a-Si₀.₆Hf₀.₄O₂ on 4H-SiC / ML-r²SCAN with hybrid band edges (remark: a learned potential made the glass; this method failed a lab check) / conduction band offset (Si₀.₆Hf₀.₄O₂ relative to 4H-SiC): 2.0 eV
a-ZnLaO₃ on GaSb / ML-r²SCAN with hybrid band edges (remark: a learned potential made the glass; this method failed a lab check) / conduction band offset (ZnLaO₃ relative to GaSb): 1.4 eV
a-Y₀.₆Ga₀.₄O₁.₅ on GaN / ML-r²SCAN with hybrid band edges (remark: a learned potential made the glass; this method failed a lab check) / conduction band offset (Y₀.₆Ga₀.₄O₁.₅ relative to GaN): 1.1 eV
a-Al₀.₇Si₀.₃O₁.₆₅ on InGaP₂ / ML-r²SCAN with hybrid band edges (remark: a learned potential made the glass; this method failed a lab check) / conduction band offset (Al₀.₇Si₀.₃O₁.₆₅ relative to InGaP₂): 2.8 eV
a-TmN on InAlAs₂ / ML-r²SCAN with hybrid band edges (remark: a learned potential made the glass; this method failed a lab check; 4f levels left out) / conduction band offset (TmN relative to InAlAs₂): 0.4 eV
a-Zn₀.₇Ti₀.₃O₁.₁₁N₀.₁₂ on 4H-SiC / ML-r²SCAN with hybrid band edges (remark: a learned potential made the glass; this method failed a lab check) / conduction band offset (Zn₀.₇Ti₀.₃O₁.₁₁N₀.₁₂ relative to 4H-SiC): -0.7 eV
a-La₀.₆Ba₀.₄O₁.₃ on GaN / ML-r²SCAN with hybrid band edges (remark: a learned potential made the glass; this method failed a lab check) / conduction band offset (La₀.₆Ba₀.₄O₁.₃ relative to GaN): 1.3 eV
amorphous Si0.8P0.2O1.9 on GaN / ML-r²SCAN with hybrid band edges (remark: a learned potential made the glass; this method failed a lab check) / conduction band offset (Si₀.₈P₀.₂O₁.₉ relative to GaN): 4.1 eV
a-Hf₀.₉Be₀.₁O₁.₉ on Si / ML-r²SCAN with hybrid band edges (remark: a learned potential made the glass; this method failed a lab check) / conduction band offset (Hf₀.₉Be₀.₁O₁.₉ relative to Si): 1.6 eV
a-Sr₀.₈Zr₀.₂O₁.₂ on Si / ML-r²SCAN with hybrid band edges (remark: a learned potential made the glass; this method failed a lab check) / conduction band offset (Sr₀.₈Zr₀.₂O₁.₂ relative to Si): 1.1 eV
a-Zr₀.₉Sr₀.₁O₁.₉ on 4H-SiC / ML-r²SCAN with hybrid band edges (remark: a learned potential made the glass; this method failed a lab check) / conduction band offset (Zr₀.₉Sr₀.₁O₁.₉ relative to 4H-SiC): 0.3 eV
amorphous Al0.5Si0.5O0.39N0.91 on 4H-SiC / ML-r²SCAN with hybrid band edges (remark: a learned potential made the glass; this method failed a lab check) / conduction band offset (Al₀.₅Si₀.₅O₀.₃₉N₀.₉₁ relative to 4H-SiC): 1.1 eV
a-Nb₀.₉In₀.₁O₂.₄ on GaN / ML-r²SCAN with hybrid band edges (remark: a learned potential made the glass; this method failed a lab check) / conduction band offset (Nb₀.₉In₀.₁O₂.₄ relative to GaN): 0.7 eV
a-Y₀.₆Sr₀.₄O₁.₃ on 4H-SiC / ML-r²SCAN with hybrid band edges (remark: a learned potential made the glass; this method failed a lab check) / conduction band offset (Y₀.₆Sr₀.₄O₁.₃ relative to 4H-SiC): -0.3 eV
a-Sc₂Ti₂O₇ on SiGe₃ / ML-r²SCAN with hybrid band edges (remark: a learned potential made the glass; this method failed a lab check) / conduction band offset (Sc₂Ti₂O₇ relative to SiGe₃): 1.3 eV
a-In₀.₇Zr₀.₃BN₀.₄₃ on 4H-SiC / ML-r²SCAN with hybrid band edges (remark: a learned potential made the glass; this method failed a lab check) / conduction band offset (In₀.₇Zr₀.₃B₁N₀.₄₃ relative to 4H-SiC): -0.4 eV